Estimates, from a fitted model

For each compound: ML-estimated band-gap energy [eV]; ML-estimated highest zone-centre phonon frequency [THz]
CoPSe | 0.43, 12.6
trigonal Cs1.8K0.2LiScI6 (P-3m1) | 3.13, 7.31
In0.94Mn0.06N | 1.20, 17.9
Te0.6ZnS0.4 | 2.40, 9.28
Ca2NbN3 | 2.52, 25.0
Cl4FeK2 | 3.17, 8.66
cubic CsCa0.96Tm0.04Cl3 (Pm-3m) | 8.06, 7.94
RbPb0.9Sn0.1Cl3 | 2.91, 6.20
CuC0.952S0.97N0.952Br0.03 | 3.84, 64.8
Cs0.5K0.5Rb3Mo2O8 | 4.65, 27.7
In0.05Al0.95N | 5.43, 23.4
PtC4S2Cl0.2I1.8 | 1.88, 50.0
K10Zn4Sn4O17 | 3.45, 20.2
monoclinic Er2O10Si3Sr (P21/m) | 6.99, 31.8
Mn2PHO5 | 5.13, 69.8
Bi3NbO7 | 2.70, 25.2